Rough figures, taken from calculations and perturbed at random

approximate HSE06 predicts that an empty O lattice site adjacent to Al substituting for Ti in rutile TiO2 [P42/mnm] (remark: sensitive to the host's soft mode) has an energy gain upon Al_Ti(-1) + v_O(+2) → Al_Ti–v_O(+1) of 0.13 eV.
approximate HSE06 predicts that F on O's site next to a vacancy of Si in orthorhombic Si2N2O (remark: F_O–v_Si(-3) may not be converged; v_Si(-4) may not be converged; v_Si can rearrange into a lower defect) has a binding energy when E_F lies at the conduction band's bottom of 0.15 eV.